# Predictions of a model fitted to DFT for known or invented materials (not simulated directly)

With ML-r²SCAN+U, we obtain for Cu4Mn4O16P3V (space group #2) a hole eff. mass of 11.9 m_e.

With ML-r²SCAN+rVV10, we obtain for Cl8Na2RbSr2Tl (space group #11) a hole eff. mass of 3.7 m_e.

With ML-r2SCAN, we obtain for Li4Sn3S8 (space group R-3m) a hole eff. mass of 1.18 m_e.

With ML-r2SCAN, we obtain for ordered GeSe0.5S0.5 (space group #2) a hole eff. mass of 0.70 m_e.

With ML-r²SCAN+rVV10, we obtain for HgPbAuI3Br6 (space group P63mc) a hole eff. mass of 2.47 m_e.

With ML-r2SCAN, we obtain for Na4RbF5 (space group I4/m) a hole eff. mass of 6.4 m_e.

Calculations on ordered In0.5Ga2.5Te4 (space group #5) with ML-r²SCAN+rVV10 yield a hole eff. mass of 0.69 m_e.

Calculations on ordered Ba1.5Ca1.5Cl2O2 (space group #1) with ML-r2SCAN yield a hole eff. mass of 8.3 m_e.

Calculations on Cs2SiTe (space group I-42d) with ML-r²SCAN+rVV10 yield a hole eff. mass of 2.52 m_e.

Calculations on B2N4SrTi (space group #13) (carriers: holes) with ML-HSE06 with spin-orbit coupling where it matters, averaged at 300 K yield an average hole effective mass (HSE06) of 1.04 m_e.

With ML-r²SCAN+U, we obtain for O9Sc2Ti4 (space group #9) a hole eff. mass of 14.6 m_e.

With ML-r2SCAN, we obtain for BaCd2F8Zn (space group #10) a hole eff. mass of 5.6 m_e.

Calculations on Ga3O4 (space group #15) with ML-HSE06+SOC yield a hole eff. mass of 1.96 m_e.

Calculations on CuInO6Sr3 (space group #5) with ML-r²SCAN+U yield a hole eff. mass of 4.3 m_e.

With ML-r2SCAN, we obtain for K2Ag4Te3 (space group C2/m) a hole eff. mass of 0.36 m_e.

With ML-r²SCAN+rVV10, we obtain for Au3Ba2Bi2Rb (space group #166) a hole eff. mass of 0.33 m_e.

With ML-r²SCAN+U, we obtain for AcCaO6Pu (space group #163) a hole eff. mass of 3.4 m_e.

Calculations on V2Si4O11 (space group P1) with ML-r²SCAN+U yield a hole eff. mass of 19.6 m_e.

With ML-r2SCAN, we obtain for CdGa3Li5O10Si (space group #62) a hole eff. mass of 4.2 m_e.

Calculations on CeO8P2Ru (space group #12) with ML-r²SCAN+U yield a hole eff. mass of 9.7 m_e.

With ML-r2SCAN, we obtain for Mg2Ga4Cu3PS12 (space group Cm) a hole eff. mass of 1.72 m_e.

Calculations on Ca3F10Tl4 (space group #139) with ML-r2SCAN yield a hole eff. mass of 3.16 m_e.

Calculations on Al2Ni3O40Tc10 (space group #2) with ML-r²SCAN+U yield a hole eff. mass of 11.7 m_e.

With ML-r²SCAN+rVV10, we obtain for CoScSnTe3 (space group Pbca) a hole eff. mass of 0.77 m_e.

With ML-r²SCAN+rVV10, we obtain for Ba2CaCl6 (space group P42/mnm) a hole eff. mass of 3.19 m_e.

With ML-r2SCAN, we obtain for YAgOTe (space group P4/nmm) a hole eff. mass of 0.50 m_e.

With ML-r2SCAN, we obtain for TlAgUS3 (space group Cmcm) a hole eff. mass of 5.2 m_e.

Calculations on ordered Sr0.5Ca0.5Si0.5Sn0.5O3 (space group #2) with ML-r2SCAN yield a hole eff. mass of 4.0 m_e.

With ML-r2SCAN, we obtain for Ba8Be4O13Zn (space group #44) a hole eff. mass of 3.6 m_e.

Calculations on C7H8CdN4O5As (space group #4) with ML-r²SCAN+rVV10 yield a hole eff. mass of 10.4 m_e.

Calculations on Hf2As2S7 (space group Imm2) with ML-r²SCAN+rVV10 yield a hole eff. mass of 1.23 m_e.

With ML-r²SCAN+rVV10, we obtain for Br6PdS2 (space group #2) a hole eff. mass of 2.38 m_e.